Approximate values from a learned model for materials that may not exist:

When glassy Si$_{0.47}$Hf$_{0.28}$Ge$_{0.25}$O$_{x}$ is calculated with ML-r2SCAN+rVV10 (remark: a learned potential made the glass), the density is 4.32 g/cm³.